These calculated values have been blurred a little, so none is exact

formula, case, method, remark, (+1/0) CTL above the VBM [eV]
θ-Al2O3, complex of a substitutional Si impurity at the Al site and an Al vacancy defect, approximate HSE06 hybrid DFT, the host may rearrange around Si_Al–v_Al(+1); the host may rearrange around Si_Al–v_Al(0), 0.82